## actinium bismuth oxide (Ac2BiO4) in Pbam
ML-r2SCAN results
remark: without LO-TO splitting
maximum zone-center phonon frequency (no LO-TO splitting): 479 1/cm

## CaMg3(SiO3)4 in R32
ML-r2SCAN results
remark: without LO-TO splitting
maximum zone-center phonon frequency (no LO-TO splitting): 1042 1/cm

## RbIO3 in R3c
ML-r2SCAN results
remark: without LO-TO splitting
maximum zone-center phonon frequency (no LO-TO splitting): 792 1/cm

## barium yttrium telluride (BaY2Te4) in Cm
ML-r2SCAN+rVV10 results
remark: without LO-TO splitting
maximum zone-center phonon frequency (no LO-TO splitting): 179 1/cm

## Sr4ZrRu3O12 in R-3m
ML-r2SCAN results
remark: without LO-TO splitting
maximum zone-center phonon frequency (no LO-TO splitting): 789 1/cm

## HfRh2As2 in I4/mmm
ML-r2SCAN results
remark: without LO-TO splitting
maximum zone-center phonon frequency (no LO-TO splitting): 276 1/cm

## PdPt2Cu intermetallic in Cmmm
ML-r2SCAN results
remark: without LO-TO splitting
maximum zone-center phonon frequency (no LO-TO splitting): 235 1/cm

## KCuHgSiSe4 in I-4
ML-r2SCAN results
remark: without LO-TO splitting
maximum zone-center phonon frequency (no LO-TO splitting): 421 1/cm

## KVF4 in P21/c
ML-r2SCAN+U results
remark: without LO-TO splitting
maximum zone-center phonon frequency (no LO-TO splitting): 615 1/cm

## aluminum tantalum oxide (AlTaO4) in I-4m2
ML-r2SCAN results
remark: without LO-TO splitting
maximum zone-center phonon frequency (no LO-TO splitting): 849 1/cm

## BeCl2 in P213
ML-PBE0 results
remark: without LO-TO splitting
maximum zone-center phonon frequency (no LO-TO splitting): 715 1/cm

## cesium lanthanum bromide (Cs3La2Br9) in P-3m1
ML-r2SCAN+rVV10 results
remark: without LO-TO splitting
maximum zone-center phonon frequency (no LO-TO splitting): 197 1/cm